Surrogate-model predictions

zinc-blende ZnSe, Ti on Zn's site next to a vacancy of Se by ML-estimated HSE06 → binding energy (attraction positive) for Ti_Zn(0) + v_Se(-2) → Ti_Zn–v_Se(-2) 0.94 eV
zinc-blende ZnS [F-43m], O on S's site next to Si on Zn's site by ML-predicted HSE06 → reaction energy gain for O_S(0) + Si_Zn(+2) → O_S–Si_Zn(+2) 0.28 eV
β-Ga2O3 [C2/m], Mo occupying one Ga site with an extra H atom between lattice sites as its nearest neighbour by estimated HSE06 → binding energy (positive if they attract) (Mo_Ga(0) + H_i(+1) → Mo_Ga–H_i(+1)) 0.1 eV
wurtzite GaN, complex of vanadium at an interstitial site and substitutional antimony on the gallium site by ML-HSE06 hybrid DFT → binding energy Eb (EF at the VBM, isolated defects minus complex) -2.31 eV